# Values estimated by a neural network for possibly hypothetical materials (not calculations)

[ML-r2SCAN] La2Pd3Ga4Sn in P-4m2: Im ε_inter at ħω = 2 eV = 17.4
[ML-r2SCAN] AlCuPtSc in F4̄3m, #216: Im ε_inter at ħω = 2 eV = 9.2
[ML-r2SCAN] Zn₂Pt₄Sc₃ in C2/m, #12: Im ε_inter at ħω = 2 eV = 15.1
[ML-r2SCAN] Zn2SiIn in Pmmn: Im ε_inter at ħω = 2 eV = 41.7
[ML-r2SCAN] Nb3Be3Si2 in R32: Im ε_inter at ħω = 2 eV = 20.8
[ML-r2SCAN] Al₂MgSc in P4/mmm, #123: Im ε_inter at ħω = 2 eV = 27.9
[ML-r2SCAN] La8CuSn2 in C2/m: Im ε_inter at ħω = 2 eV = 19.5
[ML-r2SCAN] Cu₂AuNi₅ in Immm, #71: Im ε_inter at ħω = 2 eV = 17.2
[ML-r2SCAN+U] Ba3Rh2ZrO9 in P63/mmc: Im ε_inter at ħω = 2 eV = 1.58
[ML-r2SCAN] Cd₄AgRh₃Ba₂ in P4̄m2, #115: Im ε_inter at ħω = 2 eV = 16.4
[ML-r2SCAN] Ag₂Ti₃ in I4/mmm, #139: Im ε_inter at ħω = 2 eV = 23.5
[ML-r2SCAN] LaRhPb in P-62m: Im ε_inter at ħω = 2 eV = 22.1